{"compound": "film of Lu0.6Mg0.4O0.95N0.24 on GaN", "method": "ML-r2SCAN with hybrid band edges", "remark": "a learned potential made the glass; this method failed a lab check", "conduction band offset Ec(Lu0.6Mg0.4O0.95N0.24) − Ec(GaN) [eV]": 0.87}
{"compound": "amorphous Al0.86La0.08Y0.06O0.659N0.561", "method": "ML-r2SCAN meta-GGA", "remark": "a learned potential made the glass", "zero-frequency dielectric constant": 11.8}
{"compound": "(100) Au6Cd7Mg3S9Te4 surface", "space_group": "P-43m", "system": "from the bulk band edges", "method": "ML-r2SCAN+rVV10", "ionization potential (IP) [eV]": 5.26}
{"compound": "amorphous Al0.54Si0.46O0.883N0.565", "method": "ML-r2SCAN meta-GGA", "remark": "a learned potential made the glass", "formation energy [eV per atom]": -2.23}
{"compound": "WMoSe4", "space_group": "Cmm2", "system": "interstitial Mo", "method": "ML-HSE06 hybrid DFT", "remark": "further charges may be stable", "acceptor ionization energy (0/−) [eV]": 1.28}
{"compound": "amorphous 58.1BaO–30.2TiO2–11.7Ta2O5 (mol%)", "method": "ML-r2SCAN+rVV10", "remark": "a learned potential made the glass", "density ρ [g/cm^3]": 5.56}
{"compound": "AgMg2InTe4", "space_group": "I-42m", "system": "Co on Mg's site", "method": "ML-r2SCAN+rVV10 with HSE06 band edges", "remark": "further charges may be stable", "acceptor ionization energy (0/−) [eV]": 1.70}
{"compound": "AgBr2Li", "space_group": "P-4m2", "method": "ML-r2SCAN+rVV10", "electron band mass [m₀]": 0.35}
{"compound": "Ni14TaTi", "space_group": "P4/mmm", "method": "ML-r2SCAN, quasi-harmonic to first order", "average linear CTE at 300 K (r2SCAN) [ppm/°C]": 10.6}
{"compound": "Ba4Ge12O36Sn3Ti", "space_group": "P312", "method": "ML-r2SCAN meta-GGA", "modulus of rigidity (G) [GPa]": 44.7}
{"compound": "Os3Si2TiZr3", "space_group": "Imm2", "method": "ML-r2SCAN meta-GGA", "modulus of rigidity (G) [GPa]": 108}
{"compound": "TiTaO4", "space_group": "Pc", "method": "ML-HSE06, on the structure from r2SCAN+U", "ion-clamped dielectric constant from the HSE06 hybrid functional": 5.14}
{"compound": "Na2ZnGeS4", "space_group": "Pmn21", "method": "ML-HSE06 hybrid DFT", "predicted electronic band gap [eV]": 3.25}
{"compound": "Nb3Ga deposited on ZnO(0001)", "method": "ML-r2SCAN meta-GGA", "energy per unit interface area [J m-2]": -1.49}
{"compound": "ZrN(100)/SrO2(001)", "method": "ML-r2SCAN+rVV10 with HSE06 band edges", "remark": "this method failed a lab check", "Ec − EF at the interface [eV]": 2.70}
{"compound": "(1-10) Se9Ta2 surface", "space_group": "P-1", "system": "from the bulk band edges", "method": "ML-HSE06 hybrid DFT", "ionization potential (IP) [eV]": 5.29}
{"compound": "Cu2GeHgS4", "space_group": "I-42m", "system": "hydrogen at an interstitial site", "method": "ML-r2SCAN with HSE06 band edges", "remark": "further charges may be stable", "transition level ε(+/0) measured from the VBM [eV]": 1.07}
{"compound": "Al2As3Ga", "space_group": "Cc", "system": "magnesium substitutional on gallium", "method": "ML-r2SCAN with HSE06 band edges", "remark": "further charges may be stable", "transition level ε(+/0) measured from the VBM [eV]": 0.01}
{"compound": "CdGeN2", "space_group": "I-42d", "system": "cadmium on the germanium site", "method": "ML-HSE06 hybrid DFT", "remark": "further charges may be stable", "acceptor ionization energy (0/−) [eV]": 1.08}
{"compound": "LaC2 on H-terminated diamond(001)", "method": "ML-r2SCAN with HSE06 band edges", "remark": "this method failed a lab check", "Ec − EF at the interface [eV]": 3.62}
{"compound": "Al0.125In0.875As/AlSb0.6875As0.3125, strained to InAs (001)", "method": "ML-HSE06 + spin-orbit coupling", "remark": "this method failed a lab check", "valence band offset Ev(In0.875Al0.125As) − Ev(AlAs0.3125Sb0.6875) [eV]": -0.13}
{"compound": "amorphous Si53Au47 (2.450 g/cc)", "method": "ML-r2SCAN+rVV10", "remark": "a learned potential made the glass", "formation energy [eV per atom]": 0.08}
{"compound": "Rb2SeO4", "space_group": "Pnma", "system": "(001) surface", "method": "ML-r2SCAN+rVV10", "ionization potential (IP) [eV]": 5.74}
{"compound": "K2Rb2Pu3InBr6Cl12", "space_group": "P1", "method": "ML-r2SCAN+U+rVV10", "electron band mass [m₀]": 26.9}